Estimates, from a fitted model

# ML-estimated band-gap energy [eV]; ML-estimated formation enthalpy [eV/atom]; ML-estimated high-frequency dielectric constant; ML-estimated total thermal conductivity [W/(m K)]; ML-estimated bulk modulus [GPa]
Se$_3$Tl$_2$: 1.1 -0.23 10.7 0.54 22.2
Na$_4$Zn(NH$_2$)$_6$ (C222$_1$): 3.5 -0.33 2.45 2.3 20.4
Sn$_{0.05}$Sb$_{0.95}$TeRh: 0.43 -0.54 24.6 5.3 116
BaNaNb$_2$S$_{10}$: 1.9 -1.0 5.7 0.9 26.1
NaLa(Te$_2$O$_5$)$_2$: 3.8 -1.7 4.01 1.0 41.1
Sr$_2$SiS$_2$O$_2$: 4.4 -2.7 3.82 1.6 60
BaCdSe$_2$: 2.3 -1.5 6.1 0.9 40.5
Ne$_{0.98}$Se$_{0.02}$: 16.3 -1.5 1.45 3.7 1.73
CuPbSCl (P4/nmm): 1.7 -0.68 7.2 0.57 42.9
Cs$_2$Hg$_6$Se$_7$: 1.1 -0.53 7.4 0.39 30.4
Sn$_{0.9}$Sr$_{0.1}$Te: 0.32 -0.42 38.4 1.4 39.0
Au$_{5.64}$B$_{0.36}$O: 1.2 0.00 8.1 20 124
Ga$_2$Mg$_{0.53}$Zn$_{0.47}$O$_4$: 4.8 -2.4 3.43 7.9 189
Na$_2$Cd(SnS$_3$)$_2$: 2.6 -0.80 4.58 1.2 23.7
BaAl$_2$SiS$_6$: 4.1 -1.5 4.71 1.1 39.3
Y$_2$Ag$_3$Te$_3$PS$_4$: 1.5 -0.9 7.8 0.52 43.3
SrGa$_{1.4}$In$_{0.6}$Te$_4$: 1.2 -0.8 7.9 0.76 26.8
Rb$_{1.92}$Cs$_{0.08}$Zn$_3$S$_4$: 3.8 -1.2 4.23 1.3 33.5
Cu$_{1.92}$O$_{0.9}$Br$_{0.144}$N$_{0.036}$: 2.3 -0.54 6.1 2.0 96
Cs$_2$SnI$_{5.73}$Br$_{0.27}$: 1.3 -1.1 4.58 0.38 10.4
AgMg2InTe4: 1.7 -0.64 6.3 1.4 37.4
Cd$_4$Te$_3$S$_{0.8}$Se$_{0.2}$: 1.5 -0.56 6.8 1.8 45.8
K$_{14}$Ga$_4$O$_{13}$ (P2$_1$/c): 3.9 -1.9 2.66 1.8 43.5
Gd$_2$ZnS$_4$: 2.9 -1.9 6.0 1.8 68
Hg2P2C2O: 2.1 0.06 6.1 2.1 21.5
K$_2$Mg$_2$C$_6$S$_6$N$_{5.95}$Br$_{0.05}$O$_3$: 4.3 -0.50 2.71 2.2 12.2
Ba$_{0.95}$Pb$_{0.05}$S$_2$: 2.2 -1.6 4.79 1.2 38.7
Mn4CdTe4O: 1.5 -0.69 7.6 1.4 35.0
LaNbS$_4$: 1.5 -1.6 8.6 1.3 67
Tm$_2$Al$_2$Ge$_{0.4}$Si$_{0.6}$O$_8$: 6.5 -3.5 3.21 2.8 181
Cu$_2$GeSe$_{0.75}$S$_{2.25}$: 1.5 -0.36 9.4 1.5 76
CsSn$_{0.06}$Ge$_{0.94}$Br$_3$: 2.4 -1.3 4.88 0.45 14.0